A fitted model's guesses for real and hypothetical materials (not simulated directly).

Calculations on LaSF(001) on a NbFeSb(110) substrate with ML-r²SCAN+rVV10 (remark: this method failed a lab check) yield a work of separation of 1.40 J/m². Calculations on NaF(100) on a hexagonal NbN(10-10) substrate with ML-r²SCAN+rVV10 (remark: this method failed a lab check) yield a work of separation of 0.42 J/m². Calculations on CuCrO2(01-12) on a cubic SrZrO3(100) substrate with ML-r²SCAN+rVV10 (remark: this method failed a lab check) yield a work of separation of 1.87 J/m². Calculations on Ba4Ta2O9(0001) on a BaSe3(100) substrate with ML-r²SCAN+rVV10 (remark: this method failed a lab check) yield a work of separation of 0.34 J/m². Calculations on TiSi2(010) [Cmcm] on a cubic C(111) substrate with ML-r²SCAN+rVV10 (remark: this method failed a lab check) yield a work of separation of 5.53 J/m². With ML-r²SCAN+rVV10, we obtain for Cc Cu2SiSe3(010) on P63/mmc MoTe2(0001) (remark: this method failed a lab check) a work of separation of 0.25 J/m². With ML-r²SCAN+rVV10, we obtain for I41md TaAs(101) on Pm-3m CoAl(100), fit 3 (remark: this method failed a lab check) a work of separation of 4.59 J/m². Calculations on P63/mmc Nd(0001) on Pm-3m MgAg(111) with ML-r²SCAN+rVV10 (remark: this method failed a lab check) yield a work of separation of 2.22 J/m². With ML-r²SCAN+rVV10, we obtain for LiTl(100) on a BaSiF6(10-10) substrate (remark: this method failed a lab check) a work of separation of 0.38 J/m². Calculations on I41/amd Sn(101) on P-62m Pd2Sn(11-21) with ML-r²SCAN+rVV10 (remark: this method failed a lab check) yield a work of separation of 1.87 J/m². Calculations on CuTe(001) on a CuInS2(110) substrate with ML-r²SCAN+rVV10 (remark: this method failed a lab check) yield a work of separation of 0.29 J/m². With ML-r²SCAN+rVV10, we obtain for P21/c As2Se3(010) on P42/mnm SnO2(110), fit 3 (remark: this method failed a lab check) a work of separation of 0.51 J/m². Calculations on R-3m SrNiF6(11-20) on P63mc BeO(0001)A with ML-r²SCAN+rVV10 (remark: this method failed a lab check) yield a work of separation of 1.44 J/m². Calculations on Zr2Ni(110) on a BAs(111)B substrate with ML-r²SCAN+rVV10 (remark: this method failed a lab check) yield a work of separation of 3.74 J/m². With ML-r²SCAN+rVV10, we obtain for hexagonal NbN(10-10) on a CoAsS(010) substrate (remark: this method failed a lab check) a work of separation of 0.87 J/m². Calculations on YSb(100) on an ErSb(100) substrate with ML-r²SCAN+rVV10 (remark: this method failed a lab check) yield a work of separation of 1.22 J/m². With ML-r²SCAN+rVV10, we obtain for HoMg(110) on a MnTe(11-20) substrate (remark: this method failed a lab check) a work of separation of 1.68 J/m². With ML-r²SCAN+rVV10, we obtain for Cu2ZnSnSe4(100) on a Nb3S4(10-10) substrate (remark: this method failed a lab check) a work of separation of 1.18 J/m². With ML-r²SCAN+rVV10, we obtain for F-43m SiC(110) on Pnma Ca2Si(100) (remark: this method failed a lab check) a work of separation of 1.73 J/m². Calculations on RuAl(100) on a MgAl2O4(100) substrate with ML-r²SCAN+rVV10 (remark: this method failed a lab check) yield a work of separation of 2.45 J/m². Calculations on P63/mmc C(0001) on P4/nmm SrHBr(001) with ML-r²SCAN+rVV10 (remark: this method failed a lab check) yield a work of separation of 0.22 J/m². With ML-r²SCAN+rVV10, we obtain for PtS2(0001) on a La2O2S(01-11) substrate (remark: this method failed a lab check) a work of separation of 0.43 J/m². Calculations on ZnGa2O4(110) on a Bi2Te2S(0001) substrate, fit 2 with ML-r²SCAN+rVV10 (remark: this method failed a lab check) yield a work of separation of 0.34 J/m². Calculations on WSe2(0001) on a ZrPtGe(001) substrate with ML-r²SCAN+rVV10 (remark: this method failed a lab check) yield a work of separation of 0.81 J/m². Calculations on P42/nmc HgI2(001) on Fd-3m C(100) with ML-r²SCAN+rVV10 (remark: this method failed a lab check) yield a work of separation of 0.45 J/m². Calculations on LaRhO3(001) on a Sr2In2O5(100) substrate with ML-r²SCAN+rVV10 (remark: this method failed a lab check) yield a work of separation of 2.28 J/m². With ML-r²SCAN+rVV10, we obtain for HfTe3(001) on a CuGaSe2(110) substrate (remark: this method failed a lab check) a work of separation of 0.28 J/m². Calculations on Fddd RuAl2(001) on Pnma Tl2BeF4(001) with ML-r²SCAN+rVV10 (remark: this method failed a lab check) yield a work of separation of 0.74 J/m². Calculations on ScPtSb(110) on a Cr5B3(112) substrate with ML-r²SCAN+rVV10 (remark: this method failed a lab check) yield a work of separation of 3.38 J/m². With ML-r²SCAN+rVV10, we obtain for LaCu2(10-10) on a Ba2SnO4(001) substrate (remark: this method failed a lab check) a work of separation of 1.12 J/m². With ML-r²SCAN+rVV10, we obtain for MgNb2O6(100) on a zinc-blende BSb(110) substrate (remark: this method failed a lab check) a work of separation of 0.77 J/m². Calculations on AlTi4N3(0001) on an As2S3(010) substrate with ML-r²SCAN+rVV10 (remark: this method failed a lab check) yield a work of separation of 3.60 J/m².